Estimates, from a fitted model

# ML-estimated Debye characteristic temperature [K]; ML-estimated bulk modulus K [GPa]; ML-estimated thermal conductivity [W m⁻¹ K⁻¹]
LaOs₄Sn₁₂ = 258 103 4.77
Be₅Pt₀.₅Au₀.₅ = 583 149 46.7
Co2Cu2O7 = 403 82 7.5
CeIn₂Au = 195 76 13.5
K₆Ba₃Al₂Ni₆P₁₀ = 267 39.1 4.88